Rough figures, taken from calculations and perturbed at random

approximate HSE06 hybrid DFT run on monoclinic ordered Hf0.5Zr0.5O2 in Pc, silicon-for-hafnium substitution complexed with a lanthanum-for-zirconium substitution, modeled as an ordered alloy (remark: the host may rearrange around La_Zr–Si_Hf(+1)) finished: E_c − ε(0/1+) = 4.81 eV
approximate HSE06 hybrid DFT run on zinc-blende Si0.5Ge0.5, vacancy on the silicon sublattice complexed with a carbon-for-silicon substitution, modeled as an ordered alloy (remark: C_Si–v_Si(0) can rearrange into a lower defect; C_Si–v_Si can rearrange into a lower defect) finished: E_c − ε(1-/0) = 0.16 eV